ML-r2SCAN with HSE06 band edges predicts that interstitial F in tetragonal CaSr2F6 (#139) (remark: further charges may be stable) has a (0/1-) level relative to the valence band maximum of 2.10 eV. ML-DFT (r2SCAN) gives melt-quenched amorphous Si-Mg-La-O-N (cation ratio Si:Mg:La = 50:43:7, N/(N+O) = 0.15) (remark: a learned potential made the glass) an εs of 9.0.